Estimated by a model fitted to DFT

When Al on Hf's site next to P on O's site in monoclinic HfO2 in P21/c is calculated with estimated HSE06 (remark: shallow levels aren't counted), the (2-/2+) thermodynamic transition level above the valence band edge is 3.01 eV.